Surrogate-model predictions

Fm-3m CaSe(100) on R-3 ZnTiO3(10-14) / estimated r2SCAN+rVV10 / work of separation 0.8 J m-2
NiAs(101̄1) (P6₃/mmc) on Ti₂InN(101̄0) (P6₃/mmc) / estimated r2SCAN+rVV10 / work of separation 2 J m-2
Pm-3m RuAl(110) on Pnma SrHfO3(001) / estimated r2SCAN+rVV10 (remark: this method failed a lab check: work of separation) / work of separation 1.6 J m-2
ZrIr₃(100) (Pm3̄m) on MgB₇(010) (Imma) / estimated r2SCAN+rVV10 (remark: this method failed a lab check: work of separation) / work of separation 3.5 J m-2